Surrogate-model predictions

MoB(001) on B$_6$As(01$\bar{1}$2) | ML-estimated r2SCAN+rVV10 (remark: this method failed a lab check: work of separation) | W$_{sep}$: 2.91 J m⁻²
Bi(0001)/LiGaO$_2$(100) (β-NaFeO2 type) interface | ML-estimated r2SCAN+rVV10 (remark: this method failed a lab check: a work of adhesion's change between two substrates) | W$_{sep}$: 0.62 J m⁻²
P-1 Te3SeO8(001) on P63mc CdS(11-20) | ML-estimated r2SCAN+rVV10 | W$_{sep}$: 0.23 J m⁻²
YH$_2$(110) on GaF$_3$(01$\bar{1}$2) | ML-estimated r2SCAN+rVV10 (remark: this method failed a lab check: work of separation) | W$_{sep}$: 2.8 J m⁻²